Machine-learning estimates, not calculations

ML-HSE06 run on monoclinic HfO2 [P21/c], Li substituting for Hf and Ta on the Hf sublattice side by side (remark: shallow levels aren't counted) finished: +1/0 level, VBM-referenced = 0.93 eV